Estimates for ideal, clean interfaces

{"formula": "Pm3̄m PaIr₃(100)/P3̄m1 La₂O₂S(011̄1) stack", "xc": "estimated r²SCAN+rVV10", "remark": "this method failed a lab check: work of separation", "work of separation [J m⁻²]": 1.9}
{"formula": "Fd3̄m NdPt₂(100)/I4₁/amd Mo₂N(001) stack", "xc": "estimated r²SCAN+rVV10", "work of separation [J m⁻²]": 2.9}
{"formula": "C2/m Hf2Te(100) on Fm-3m YH2(110)", "xc": "estimated r²SCAN+rVV10", "work of separation [J m⁻²]": 1.5}
{"formula": "Fm3̄m Ag(110)/P4₂/mnm Ti₂N(210) stack", "xc": "estimated r²SCAN+rVV10", "work of separation [J m⁻²]": 2.5}